Estimated by a model fitted to DFT

cubic GaAs, Cl on the As sublattice and N on the As sublattice side by side; ML-HSE06 (remark: shallow levels aren't counted); transition level above valence band (+1/0): 0.91 eV
w-AlN, indium at an aluminum site next to the nitrogen vacancy; ML-predicted HSE06 (remark: shallow levels aren't counted); -1/-2 level relative to the VBM: 5.22 eV
zinc-blende ZnSe, extra Na atom between lattice sites next to Si substituting for Zn; ML-predicted HSE06 (remark: shallow levels aren't counted); transition level above valence band (+3/+1): 1.5 eV
ZnTe in F-43m, Be-on-Zn substitution and a single C interstitial on neighbouring sites; ML-predicted HSE06 (remark: shallow levels aren't counted); 0/-1 thermodynamic level (from VBM): 1.48 eV
4H-SiC in P63mc, first-neighbour pair formed by Ga substituting for Si and Au substituting for C; ML-predicted HSE06 (remark: shallow levels aren't counted); ε(0/-1) referenced to the valence band edge: 1.57 eV
α-quartz SiO2, extra, interstitial Cr atom beside Ga replacing a Si atom; ML-HSE06 (remark: shallow levels aren't counted); 0/-1 thermodynamic level (from VBM): 5.91 eV
monoclinic HfO2 in P21/c, As_Hf-Si_O complex; estimated HSE06 (remark: shallow levels aren't counted); +1/-1 level relative to the VBM: 3.24 eV
zinc-blende BAs, nearest-neighbour configuration of Si at a site normally held by As and one Li atom in place of a host B atom; ML-HSE06 (remark: shallow levels aren't counted); transition level for -1/-2 relative to the VBM: 1.22 eV
HfZrO4 in Pc, Ti on Hf's site next to interstitial N, an ordered alloy; ML-predicted HSE06 (remark: shallow levels aren't counted); ε(+1/-1) − E_V: 2.65 eV
β-Si3N4, complex of Ca substituting for Si and the C_N substitutional defect at nearest-neighbour separation; ML-HSE06 (remark: shallow levels aren't counted); ε(-2/-3) − E_V: 3.87 eV
2H-WSe2, complex of La on the W site and Li in place of one W atom; estimated HSE06 (remark: shallow levels aren't counted); transition level above valence band (-1/-2): 0.83 eV
bixbyite In2O3 in Ia-3, In vacancy directly beside substitutional Ag on the In site; ML-HSE06 (remark: shallow levels aren't counted); transition level above valence band (0/-1): 1.51 eV
bulk 2H-MoS2, P substituting for Mo and As occupying one Mo site on neighbouring sites; surrogate HSE06 (remark: shallow levels aren't counted); 0/-1 level, VBM-referenced: 0.55 eV
bulk hexagonal BN, nearest-neighbour pair of the Li interstitial and W at a site normally held by B; ML-estimated HSE06 (remark: shallow levels aren't counted); 0/-1 level, VBM-referenced: 5.21 eV
hafnon (HfSiO4), first-neighbour pair formed by substitutional W on the Hf site and S at a site normally held by O; ML-estimated HSE06 (remark: shallow levels aren't counted); ε(-1/-2) above the valence band maximum: 6.01 eV
zinc-blende InP, vanadium at an interstitial site neighboring oxygen at an interstitial site; surrogate HSE06 (remark: shallow levels aren't counted); (+1/0) thermodynamic transition level above the valence band edge: 1.31 eV